Estimated by a model fitted to DFT

Crystal, Theory, Remark, Interface separation energy [J m⁻²]
cubic Ca₃BiN(110)/orthorhombic BeSiN₂(010) interface, ML-r2SCAN+rVV10, -, 1.1
orthorhombic CrB(010)/tetragonal Y₂Ge₂O₇(001) interface, ML-r2SCAN+rVV10, this method failed a lab check: work of separation, 1.7